Surrogate-model predictions (not simulated directly)

ML-r2SCAN+rVV10 run on amorphous La86Mo14 oxide (remark: a learned potential made the glass) finished: E-modulus = 75 GPa
ML-r2SCAN+rVV10 run on amorphous 83Nb2O5·17Al2O3 (remark: a learned potential made the glass) finished: E-modulus = 70 GPa